film of P-62m Pt<sub>2</sub>Ge(10-10) on P-3m1 MgI<sub>2</sub>(0001); ML-r²SCAN+rVV10; minimum distance across the interface d<sub>min</sub> 3.13 Å
P-3m1 Sb2Te(0001) on R-3c Al2O3(01-12), fit 2; ML-r²SCAN+rVV10; minimum distance across the interface d<sub>min</sub> 3.00 Å